Estimates for ideal, clean interfaces

surrogate r2SCAN+rVV10 gives the GdSb(100)/Pd₁₃Te₃(100) interface a work of separation of 2.5 J/m².